Estimates for ideal, clean interfaces

estimated r2SCAN+rVV10 run on hexagonal Nb3S4(10-10) on top of cubic Si(110) (remark: this method failed a lab check: work of separation) finished: interface separation energy = 1.9 J/m^2